Machine-learning estimates

ML-r2SCAN meta-GGA run on NaSeF5 (Cc) finished: G = 8.8 GPa
ML-r²SCAN with HSE06 band edges run on BaSbO2Cl (Cmcm), Si on Sb's site, in the growth that favours it most (remark: further charges may be stable) finished: E_form (E_F at midgap) = 2.47 eV
ML-r²SCAN+rVV10 run on non-crystalline Ta52As44Sb4 (at.%) (remark: a learned potential made the glass) finished: modulus of elasticity in tension = 113 GPa
ML-RPBE run on AlSc2C MAX phase(10-10) surface finished: nitrogen adsorption energy calculated with the RPBE functional = -1.69 eV
ML-r2SCAN meta-GGA run on Sc5Si3 in contact with InAlP2(110) finished: interface energy = -0.50 J/m2
ML-r²SCAN+rVV10 run on C10H10BrO5P (P-1) finished: G = 6.4 GPa
ML-r2SCAN meta-GGA run on a-SiO2 with a Ca3Nb overlayer (remark: a learned potential made the glass) finished: unrelaxed interfacial separation energy per unit area = 3.06 J/m2
ML-r²SCAN+U and HSE06 run on Mn4Sr7O13 (No. 14) finished: ion-clamped dielectric constant = 4.07
ML-r2SCAN meta-GGA run on Nb (No. 229), dilute solid solution of germanium finished: ΔH_sol (elemental solute reference) = -1.02 eV
ML-r2SCAN meta-GGA run on Na2Se2O7 (No. 2) finished: average electron effective mass = 0.66 m_0
ML-r²SCAN+rVV10 run on C16H32F2Ga2N2O2 (P-1) finished: average electron effective mass = 5.2 m_0
ML-r2SCAN meta-GGA run on TiCd2O4 (No. 62) finished: mean linear CTE at 300 K = 6.7 10⁻⁶/K
ML-r²SCAN+rVV10 run on Mo4CrO15 (No. 8) finished: hole effective mass = 4.9 m_0
ML-r2SCAN meta-GGA run on SnZn3La2(001) surface (No. 69) finished: work function Φ = 2.74 eV
ML-r2SCAN meta-GGA run on LiInF4 (I4/mcm), (001) surface, from the bulk band edges finished: ionisation energy = 9.32 eV
ML-r2SCAN meta-GGA run on NiPb on amorphous ZrO2 with 7 O/nm² between them (remark: a learned potential made the glass; this method failed a lab check) finished: WF_eff = 4.85 eV
ML-r2SCAN meta-GGA run on CdTiO3 (R3c) finished: average electron effective mass = 2.04 m_0
ML-r²SCAN+rVV10 run on K8Sb2Se (No. 12) finished: G = 7.6 GPa
ML-HSE06 hybrid DFT run on ordered Ba0.5Sr0.5InF5 (No. 139) finished: estimated band gap = 6.82 eV
ML-r²SCAN+rVV10 run on Tl2Au2UTe4 (C2/m), (20-1) surface finished: γ_surf = 0.34 J/m2
ML-r²SCAN+D3 run on non-crystalline Si10As24Sb8Te23Se35 (at.%) (remark: a learned potential made the glass) finished: estimated bandgap energy with band tails omitted = 1.46 eV
ML-r2SCAN meta-GGA run on Ir2SbTe (No. 187) finished: B_0 = 171 GPa
ML-r²SCAN+rVV10 run on CoSi2(110)/ML MoSi2N4 junction finished: unrelaxed separation energy per unit area = 0.34 J/m2
ML-r²SCAN, without spin-orbit coupling, over all directions run on In4GeS4 (Pa-3) finished: average electron effective mass = 0.173 m_0
ML-r²SCAN+rVV10 on a learned potential's paths run on ZnSr2Sb2 (No. 72), Zn interstitial migration, ion charge: 2, path: the easiest finished: barrier height for migration = 0.72 eV
ML-r²SCAN with HSE06 band edges run on CoP2 (No. 14), F substituting for P (F(P)) (remark: further charges may be stable) finished: ε(1+/0) − E_v = 0.40 eV
ML-r2SCAN meta-GGA run on Y4CaS7 (No. 8) finished: average electron effective mass = 0.60 m_0
ML-r²SCAN+rVV10 run on orthorhombic GdGaO3(100)/cubic GaSb(110) (remark: this method failed a lab check) finished: ideal work of separation = 0.75 J/m2
ML-DFT (PBEsol) run on Zr9GaY2 (Pmmm) finished: formation energy = -0.07 eV per atom
ML-r²SCAN on a learned potential's paths run on Li2O (No. 225), Li interstitial migration, ion charge: 1, path: the easiest finished: barrier height for migration = 0.56 eV
ML-r²SCAN+rVV10 with HSE06 band edges run on tetragonal Pb2ZrTiO6(100) [perovskite (110)]/TiO2(110) (P4_2/mnm) finished: valence-band edge of Pb2ZrTiO6 above that of TiO2 = 0.34 eV
ML-r²SCAN+rVV10 run on amorphous Si75Zr19Hf6 oxide (remark: a learned potential made the glass) finished: modulus of elasticity in tension = 69 GPa